Estimates, from a fitted model

For each compound: ML-estimated high-frequency dielectric constant; ML-estimated formation enthalpy [eV/atom]; ML-estimated θ_D [K]; ML-estimated thermal expansion coefficient α [10⁻⁶/K]; ML-estimated average volume per atom [Å³]
Ga6Sr13H8N12 (P63/m, #176) = 5.1 -0.77 345 15 16.6
ordered AgGaTe1.5Se0.5 = 8.4 -0.36 184 8 28
Ba2SrO3 = 3.72 -2.92 317 16 19.7
Al0.12Ga0.266B0.114In0.5As = 11.3 -0.28 287 6.3 24
In2Hg3O6 = 4.78 -1.10 212 9 14.9
Hf0.87Y0.13O1.9 = 4.35 -3.86 456 7.7 11.7
Ge3P4 = 11.9 -0.09 371 9 21
MnNaI3 = 4.02 -1.04 127 28 35